## Pt, dilute Cr impurity
ML-DFT (r2SCAN) results
heat of solution from its element: -1.54 eV

## Y5Ga2Ni2AgGe (P4/mmm)
ML-DFT (r2SCAN) results
bulk modulus: 82 GPa

## La2CoNi6Ge4O19 (I-4m2, #119)
ML-hybrid DFT (HSE06) results
predicted band gap: 1.92 eV

## Nb5Si3O (P6_3/mcm, #193)
ML-DFT (r2SCAN) results
resistivity at 300 K: 57 μΩ cm

## film of NbTi on a-SiO2
ML-DFT (r2SCAN) results
remark: a learned potential made the glass; this method failed a lab check
effective work function: 3.89 eV

## Sc4Te3S3 (2L)
ML-r2SCAN+rVV10 results
remark: this method failed a lab check
work of separation: 0.289 J/m²

## SrY2ThTe6 (C2/m, #12), at 300 K
ML-r2SCAN+rVV10 results
isotopically pure lattice thermal conductivity: 1.79 W/(m K)

## Cs2PdSeO (Imm2, #44)
ML-r2SCAN+rVV10 results
hole mass: 1.33 m_e